A fitted model's guesses for materials that may not exist (not first-principles results)

* triclinic Ta11NiO18 (space group P1): ML-r2SCAN+U resistivity times mean free path 116 ×10⁻¹⁶ Ω m²
* KCu2ICl2 (space group I-4): ML-r2SCAN+rVV10 vibrational free energy (298 K) -55 meV/atom
* monoclinic AlAgSeS (space group C2/m): ML-DFT-r2SCAN elastic constant (C33) 72 GPa
* cubic ordered ZnTe0.75S0.25 (space group P-43m): ML-DFT-r2SCAN estimated least direct gap 1.48 eV
* trigonal Cu4Ca5S7 (space group P-3m1): ML-r2SCAN + SOC valence spin splitting coefficient α 0.0000 eV Å
* orthorhombic BiAu4Sb (space group Amm2): ML-DFT-r2SCAN reflectance (633 nm) 65.6 %
* rhombohedral Cd3Te2S (space group R3m), 300 K: ML-r2SCAN+rVV10 frequency below which heat is carried (50%) 23.3 cm-1
* triclinic C12H9ClN2O4 (space group P-1): ML-r2SCAN+rVV10 volume 10.03 Å³/atom
* monoclinic Pd3HfMg (space group C2/m): ML-DFT-r2SCAN resistivity times mean free path along best axis 12.9 ×10⁻¹⁶ Ω m²
* hexagonal FeCoLa (space group P-62m): ML-DFT-r2SCAN reflectance (633 nm) 59.1 %
* KAg2SbS4 (space group I-42m): ML-DFT-r2SCAN cohesive energy 3.11 eV/atom
* tetragonal Fe2HfB2 (space group I4/mmm): ML-DFT-r2SCAN Young's modulus 362 GPa
* monoclinic BaSbNF10 (space group Cm): ML-r2SCAN shifted to the HSE06 gap birefringence at 589 nm 0.053
* hexagonal PtCa (space group P63/mmc): ML-r2SCAN+rVV10 wavelength (dip in reflectance) 528 nm
* BiMn2O6 (space group P-31m): ML-DFT-r2SCAN states at Fermi level 0.205 per eV per atom
* rhombohedral N (space group R-3m): ML-r2SCAN+rVV10 mean phonon frequency 419 cm-1